Machine-learning estimates for known or invented materials (not simulated directly):

ML-r2SCAN+U run on Mg2CoNbO6 (P21/c) finished: magnon bandwidth = 5 meV
ML-r2SCAN meta-GGA run on intermetallic Pd3Ag7 (C2/m) finished: interband ε2 (1.5 eV) = 13
ML-r2SCAN meta-GGA run on NaAlSe2 (sodium aluminum selenide) (Pna2_1) finished: largest harvesting figure = 3.1 GPa
ML-r2SCAN+U run on Tb3BiO6 (terbium bismuth oxide) (Cmc2_1) finished: highest phonon frequency = 612 cm-1
ML-r2SCAN+rVV10 run on Er12Mg2Co6AgGeTe4 (Fmmm) finished: daylight through a 10 nm film = 30 %
ML-r2SCAN shifted to the HSE06 gap run on sodium hydride (NaH) (Fm-3m) finished: efficiency of an ideal solar cell 0.5 μm thick by direct absorption = 0 %
ML-r2SCAN meta-GGA run on intermetallic Sr2Ni5Zn5 (Cmmm) finished: interband ε2 (2 eV) = 14
ML-r2SCAN meta-GGA run on intermetallic In4Ni15Cu (P4/mmm) finished: spin polarisation at Fermi level = -62 %
ML-r2SCAN+SOC run on Li2AgLuBr6 (lithium silver lutetium bromide) (Fm-3m) finished: r2SCAN gap with the coupling = 3.9 eV
ML-r2SCAN meta-GGA run on Rb2Pb2S3 (rubidium lead sulfide) (C2/c) finished: volume = 33 Å³/atom
ML-HSE06 hybrid DFT run on SrC10N2H8Br2 (C2/m) finished: estimated least direct gap with spin-orbit coupling = 3.5 eV
ML-r2SCAN shifted to the HSE06 gap run on Y(GeO3)(OH) (P2_12_12_1) finished: onset of direct absorption at 10 per μm = 6.9 eV
ML-r2SCAN meta-GGA run on Ti2MnSb2S5 (R3m) finished: vibrational free energy (50 K) = 35 meV/atom
ML-r2SCAN meta-GGA run on intermetallic Er3Zr3RuPd2 (P-62m) finished: interband ε2 (2 eV) = 19
ML-r2SCAN+rVV10 run on Tl2In3Ag5Te10 (Cm), at 300 K finished: median lifetime (heat carriers) = 16 ps
ML-r2SCAN meta-GGA run on TbRh2As2 (terbium rhodium arsenide) (I4/mmm) finished: colour CIELAB (L*) = 75
ML-r2SCAN+rVV10 run on AlCu3Sb6Rh2Au6 (R-3m) finished: states at Fermi level = 0.39 per eV per atom
ML-r2SCAN meta-GGA run on AlGeSi (Cmcm) finished: Young's modulus = 97 GPa
ML-r2SCAN meta-GGA run on Be2GeO4 (R-3) finished: vibrational free energy (50 K) = 100 meV/atom
ML-r2SCAN meta-GGA run on intermetallic CaZnPb (P6_3/mmc) finished: universal anisotropy index = 0.6
ML-r2SCAN+U run on Ra2Cu2O5 (radium copper oxide) (Pna2_1) finished: vibrational free energy (600 K) = -99 meV/atom
ML-DFT (PBEsol) run on Pr3CrC3 (Cmcm) (remark: 4f moments left out) finished: net moment = 0.00 μB/atom
ML-r2SCAN with HSE06's shift run on amorphous Fe83Al14Zr3 oxide (remark: a learned potential made the glass; this method failed a lab check) finished: refractive index at 633 nm = 2.03
ML-r2SCAN meta-GGA run on CaZn2Ti8O19 (P1) finished: cohesive energy = 6.3 eV/atom
ML-r2SCAN meta-GGA run on Cs2LiPu3O12 (cesium lithium plutonium oxide) (Pca2_1) finished: estimated band gap with spin-orbit coupling = 1.1 eV
ML-r2SCAN meta-GGA run on PdSi4P4 (P1) finished: Poisson ratio = 0.25
ML-r2SCAN meta-GGA run on Nb2Ir2InSb (I-42d) finished: size of hydrostatic d = 0.0 pC/N
ML-r2SCAN+rVV10 run on melt-quenched amorphous CaMgON (38.5 at.% Ca, 15.7 at.% Mg, 28.8 at.% O and 16.9 at.% N) (remark: a learned potential made the glass) finished: mean coordination of the cations = 4.9
ML-r2SCAN meta-GGA run on LaIrNi3 (P21/m) finished: interband ε2 (1.5 eV) = 34
ML-r2SCAN meta-GGA run on Ga5As3Se3 (Pmm2) finished: largest longitudinal e = 0.2 C/m²
ML-r2SCAN+rVV10 run on HgCd2BeTe4 (mercury cadmium beryllium telluride) (P3), T/K = 300 finished: lattice thermal conductivity = 1.5 W/(m K)
ML-r2SCAN meta-GGA run on intermetallic RhIrSn4 (P4/mmm) finished: elastic constant (C66) = 42 GPa